Crystal & Space group & Theory & Result \\
\hline
CrRuIr6 & No. 123 & ML-r2SCAN meta-GGA & volume 13.8 Å³/atom \\
La5PdSn2 & No. 55 & ML-r2SCAN meta-GGA & states at the Fermi level 0.72 per eV per atom \\
Fd-3m La2Hf2O7(110) on Pnma ScAlO3(001) & - & ML-r2SCAN+rVV10 & shortest distance across 1.93 Å \\
Ba2Ag2Cd2S5 & No. 12 & ML-r2SCAN meta-GGA & strongest infrared line 168 cm-1 \\